Machine-learning estimates for real and hypothetical materials.

Compound; Symmetry; Theory; Predicted band gap [eV]
Cs2In4GeTeS10; Cc, #9; ML-HSE; 2.51
MgNiCo2F8; Cmmm, #65; ML-HSE; 4.99
Co4Bi3N; I-42m, #121; ML-HSE; 0.00
Mn6Sb2S9; P-31m, #162; ML-GW (G₀W₀@r2SCAN); 1.49
BaTiCoP2; I-4m2; ML-HSE; 0.00
LiSr2SiCl; P6_3/mmc, #194; ML-HSE; 0.74
RaSi(AsO4)2; R-3m, #166; ML-HSE; 5.35
MnAlTeO6; C2/c; ML-HSE; 2.19
Mg3Te2S; R-3m, #166; ML-HSE; 1.74
Ba4LiSn12Rh; Cmmm; ML-HSE; 0.00
NaRhPbSe4; Imma, #74; ML-HSE; 1.01
La3AsN; C2/m, #12; ML-HSE; 0.00
Ba2AsAt; R-3m, #166; ML-HSE; 1.78
AgCu2BS4; Pmn2_1, #31; ML-G0W0 with spin-orbit coupling; 0.68
BiWO4Cl; P-1, #2; ML-HSE; 4.19
CaZnMn3Si5O15; P-1, #2; ML-HSE; 4.21